These calculated values have been blurred a little, so none is exact

Compound  Space group  System  Functional  Result
ferroelectric orthorhombic hafnia  -  H(i)-O(i) pair  approximate HSE  complex binding energy (isolated defects minus complex) for H(i)′ + O(i)′′ ⇌ (H(i)–O(i))′′′ 1.02 eV
corundum (aluminum oxide)  -  Zn(Al)-Zr(Al) pair  approximate HSE  complex binding energy (isolated defects minus complex) for Zn(Al)′ + Zr(Al)^× ⇌ (Zn(Al)–Zr(Al))′ 0.02 eV
wurtzite AlN  P63mc  Hf on Al's site next to Si on Al's site  approximate HSE  (0/−) CTL above the VBM 5.34 eV